A fitted model's guesses for known or invented materials:

formula & space group & case & functional & result \\
\hline
SnFe7 & I4/mmm, #139 & (001) facet & ML-RPBE & adsorption energy of C by RPBE 1.05 eV \\
ZrPtGe & Pnma & (001) surface & ML-r2SCAN meta-GGA & adsorption energy of O by r2SCAN -1.54 eV \\
HoZn3 & Imma & (001) surface & ML-RPBE & adsorption energy of H by RPBE -0.30 eV \\
Mg4ZnGe4S7 & P-3m1 & (0001) surface & an ML model of the study of adsorption in HSE06+D4 (starting from r²SCAN's structures) & adsorption energy of O by HSE06+D4 1.52 eV \\
LaNi4In & Cmmm & (221) surface & an ML model of the study of adsorption in HSE06+D4 (starting from r²SCAN's structures) & adsorption energy of H by HSE06+D4 -1.06 eV \\
Au7Co & I4/mmm, #139 & (101) facet & ML-RPBE & adsorption energy of O by RPBE 1.61 eV \\
Cd4ZnTe5 & I-4m2, #119 & (1110) facet & an ML model of the study of adsorption in HSE06 (starting from r²SCAN+rVV10's structures) & adsorption energy of CO by HSE06 -0.20 eV \\
PtS & P63/mmc & (10-10) surface & ML-r2SCAN meta-GGA & adsorption energy of NH3 by r2SCAN -1.06 eV \\
RuMgY2C & P4/mmm, #123 & (001) facet & an ML model of the study of adsorption in HSE06+D4 (starting from r²SCAN's structures) & adsorption energy of CO by HSE06+D4 -2.71 eV \\
Re3Tm2Si5 & P4/mnc, #128 & (212) facet & ML-RPBE & adsorption energy of O by RPBE -1.51 eV \\
Cu9Sc2Nb & R-3m, #166 & (0001) facet & an ML model of the study of adsorption in HSE06 (starting from r²SCAN's structures) & adsorption energy of HCOO by HSE06 -2.69 eV \\
HfTiZn & P4/nmm & (001) surface & an ML model of the study of adsorption in HSE06+D4 (starting from r²SCAN's structures) & adsorption energy of N by HSE06+D4 -3.45 eV \\